Machine-learning estimates, not calculations

Task: estimate the ML-estimated HSE06 result for Lu on Hf's site next to P on O's site in HfO2 (Pca21) (remark: shallow levels aren't counted).
Answer: trap level Et − Ev (+2/0) 2.6 eV